Rough figures, taken from calculations and perturbed at random.

The approximate HSE06 hybrid DFT value of the interface segregation energy E_seg with respect to bulk Ge for substitutional C on the Ge site at the GaAs/Ge(001) interface (1.55×10¹⁴ per cm²) is -0.34 eV.
Next is the V_{Zn}–N_{Te} pair in zincblende TeZn (remark: N_Te–v_Zn(+2) can rearrange into a lower defect; the host may rearrange around N_Te–v_Zn(+2); N_Te–v_Zn(+1) can rearrange into a lower defect; the host may rearrange around N_Te–v_Zn(+1); N_Te–v_Zn can rearrange into a lower defect), where approximate HSE06 hybrid DFT puts the (2+/+) level relative to the valence band maximum at -0.31 eV.
Applied to Ge migration by the interstitial mechanism in SnO (P4/nmm, tetragonal, charge +2), approximate r2SCAN meta-GGA gives the energy barrier for migration within the (0 0 1) plane as 0.8 eV.
Approximate r²SCAN+rVV10 with HSE06 band edges electron barrier height for the Ta2C(10-10)/ScAlN2(100) [wurtzite (11-20)] interface (remark: this method failed a lab check: a barrier's change between two metals on one substrate): about 1.2 eV.
The approximate r2SCAN meta-GGA number for the upper limit of the migration energy within the (0 1 0) plane of boron interstitial migration in polar orthorhombic HfO2 (q=-1) is 1.7 eV.
Modelling C substituting for Ge or Si at the Ge/Si(111) heterointerface (1.95×10¹⁴ per cm²) with approximate r2SCAN meta-GGA, one finds that the interface segregation energy E_seg with respect to bulk Ge is about -0.24 eV.
Using approximate r2SCAN meta-GGA, we find that the work of separation W_sep without relaxation for a film of crystalline Pt3Hf on a-HfO2, interfacial oxygen 7 nm⁻² (remark: a learned potential made the glass) is 3.97 J/m^2.
Within the approximate r²SCAN with HSE06 band edges approximation, the electron barrier height for β-Ga2O3(100) covered by PtSn (remark: this method failed its lab check) takes the value about 0.9 eV.
Question: For vacancy-mediated gallium diffusion on the carbon sublattice in diamond-cubic C (q=-2, unpaired electrons: 1) (remark: r2SCAN's barrier changed by -0.39 eV from the smaller supercell to the larger, so it may not be converged in the cell's size), what is the highest solute-jump saddle-point energy Esp in approximate HSE06 hybrid DFT? Answer: 7.87 eV.
The short answer is that the approximate r²SCAN+rVV10 with HSE06 band edges ΔEv (WSSe relative to Mo0.25W0.75Te2) for a vertical MoxW1−xTe2 (x = 0.25)/WSSe heterostructure of monolayers (remark: this method failed a lab check: barrier for holes) is -0.3 eV.
When the Sr_{Hf}–Mg_{Hf} pair in ferroelectric orthorhombic HfO2 is treated with approximate HSE06 hybrid DFT, the metastable (3-/4-) level relative to the valence band maximum is 1.7 eV.
What does approximate r2SCAN meta-GGA give for the ΔE_seg (In0.5Ga0.5As bulk → interface) of substitutional O on the As or P site at the In0.5Ga0.5As/InP(001) heterointerface (0.72×10¹⁴ per cm²)? about -0.2 eV.
Estimated 3D migration barrier for S migration by the vacancy mechanism in SiC (F-43m, 3C, on Si's site, paired with a vacancy of Si, charge +1, unpaired electrons: 1) (approximate r2SCAN meta-GGA): about 5.44 eV.
Checked the approximate HSE06 hybrid DFT pairing energy for La_{Ca}⁺ + O_{F}⁰ → (La_{Ca}-O_{F})⁺ (energy cost of separating the pair) for the O_{F}–La_{Ca} pair in fluorite CaF2 and got 0.23 eV.
With approximate r2SCAN meta-GGA, the upper-bound estimate of the three-dimensional migration energy barrier for Hf migration by the vacancy mechanism in TiO2 (P42/mnm, rutile, on Ti's site, paired with a vacancy of Ti, charge -4) is about 3.0 eV.
Note that the approximate HSE06 hybrid DFT pairing energy for neutral pair from neutral constituents (energy cost of separating the pair) for Cl on O's site next to Mg on Zn's site in wurtzite ZnO (P63mc) is about -0.36 eV.
The approximate HSE06+SOC value of the ΔEc (InAs0.75Sb0.25 relative to In0.9375Al0.0625As) for the interface of InxAl1−xAs (x = 0.9375) with InAs1−xSbx (x = 0.25), pseudomorphic on In0.9375Al0.0625As(001) is 0.0 eV.
System: N in Ni at 650 K; functional: approximate r2SCAN meta-GGA; segregation energy at the most favourable site: about -0.9 eV.
